Machine-learning estimates, not calculations

Pm-3m TmTl (100)/Fm-3m ZrN (100) was studied in estimated r2SCAN+rVV10, where its work of separation W_sep equals 2.15 J m-2.
Within estimated r2SCAN+rVV10, the TiAl (101)/TeO2 (101) interface (remark: this method failed a lab check: a work of adhesion's change between two substrates) is found to have a work of separation W_sep of 3.26 J m-2.
I4/mcm Ir3Si(101) on P63mc Ru7B3(11-20) was studied in estimated r2SCAN+rVV10, where its work of separation W_sep equals 4.89 J m-2.
Within estimated r2SCAN+rVV10, Pm-3n V3Sn (100)/Fd-3m LaNi2 (110) is found to have a work of separation W_sep of 3.19 J m-2.
Within estimated r2SCAN+rVV10, I4/m Ti5Te4 (110)/C2/m CoGe (100) is found to have a work of separation W_sep of 1.35 J m-2.
P4_12_12 TeO2 (101)/Fm-3m Li3Sb (100) was studied in estimated r2SCAN+rVV10, where its work of separation W_sep equals 1.9 J m-2.
R-3m CuCrO2 (11-20)/I4/mcm BaTe2 (112) was studied in estimated r2SCAN+rVV10, where its work of separation W_sep equals 0.86 J m-2.
Zn(0001) on GeO2(101) (rutile structure) was studied in estimated r2SCAN+rVV10 (remark: this method failed a lab check: a work of adhesion's change between two substrates), where its work of separation W_sep equals 1.03 J m-2.
Pm-3m LuMg (100)/Pa-3 RuSe2 (100) was studied in estimated r2SCAN+rVV10 (remark: this method failed a lab check: work of separation), where its work of separation W_sep equals 3.43 J m-2.
Within estimated r2SCAN+rVV10, the La (111)/Ga-terminated Ti2GaC (0001) interface (remark: this method has passed no lab check, and failed one on pairs that react) is found to have a work of separation W_sep of 2.72 J m-2.
Pm-3m ZrRh3 (100)/C2/m Hf2Te (001) was studied in estimated r2SCAN+rVV10, where its work of separation W_sep equals 2.77 J m-2.
Within estimated r2SCAN+rVV10, R-3m MoB2 (10-11)/Cmcm YSi (001) is found to have a work of separation W_sep of 2.65 J m-2.
Within estimated r2SCAN+rVV10, I4/m Ti5Te4 (100)/Pm-3m NdZn (110) is found to have a work of separation W_sep of 1.15 J m-2.
Pm-3m LaMg (111)/P6_3/mmc Ti3Al (0001) was studied in estimated r2SCAN+rVV10, where its work of separation W_sep equals 2.4 J m-2.
Within estimated r2SCAN+rVV10, the Zn (0001)/NbN (110) interface (remark: this method has passed no lab check, and failed one on pairs that react) is found to have a work of separation W_sep of 2.21 J m-2.
Fm-3m PtIn2 (111)/P6_3/mmc Pt2B (0001) was studied in estimated r2SCAN+rVV10, where its work of separation W_sep equals 2.63 J m-2.